Machine-learning estimates, not calculations

surrogate DFT (r2SCAN) predicts that interstitial calcium diffusion in bulk 2H-molybdenum disulfide (charge state +2) has a migration barrier of 1.43 eV. ML-DFT (r2SCAN) predicts that As migration by the vacancy mechanism in Co (P63/mmc) (hcp, on Co's site, paired with a vacancy of Co) has a migration barrier of 0.79 eV. estimated DFT (r2SCAN) predicts that interstitial sulfur diffusion in orthorhombic disilicon dinitride oxide (charge state +1) has a migration barrier of 0.77 eV. ML-hybrid DFT (HSE06) predicts that interstitial palladium diffusion in rutile tin dioxide (charge state +1) has a migration barrier of 0.3 eV. surrogate DFT (r2SCAN) predicts that interstitial arsenic diffusion in zinc-blende ZnS (charge state -1) has a migration barrier of 0.84 eV. surrogate hybrid DFT (HSE06) predicts that interstitial calcium diffusion in rhombohedral yttrium oxyfluoride (charge state +2) has a migration barrier of 1.9 eV. ML-predicted DFT (r2SCAN) predicts that vacancy-mediated rhenium diffusion on the aluminum sublattice in θ-alumina (charge state +1) has a migration barrier of 3.15 eV. ML-DFT (r2SCAN) gives interstitial tin diffusion in orthorhombic yttrium fluoride (charge state +4) a migration barrier of 2.02 eV. estimated DFT (r2SCAN) predicts that interstitial gallium diffusion in diamond-cubic silicon (charge state -1) has a migration barrier of 0.89 eV. ML-predicted DFT (r2SCAN) predicts that vacancy-mediated barium diffusion on the carbon sublattice in diamond-cubic carbon (charge state -2) has a migration barrier of 8.92 eV. ML-DFT (r2SCAN) predicts that vacancy-mediated nickel diffusion on the zirconium sublattice in tetragonal zirconia (charge state +2) has a migration barrier of 3.52 eV. ML-predicted DFT (r2SCAN) gives vacancy-mediated zirconium diffusion on the silicon sublattice in 3C-silicon carbide (charge state +4) a migration barrier of 4.82 eV.